Estimates, from a fitted model

compound | ML-estimated electrical resistivity [μΩ-cm]
LuSi6PtRh5 is 85
SmCo9Pt4 is 50
BaAl3Pt is 45.9
LuB6 (Pm-3m) is 31.5
EuNi2In2 (P4/nmm) is 36.3
Cu3Ge4 is 20.2
Tb5In4Au2 is 90
KRu2As2 is 80
Zr2SiGe is 47.9
HfPtTaNbC4 is 117
ScP2 is 77
CeRuPt is 98
Ir5P2 is 27.4
MnNi3O is 50.1
CaAgPd (Pnma) is 10.4
Ni8Ge2O3 (Pmmn) is 49.5
Pb2S is 98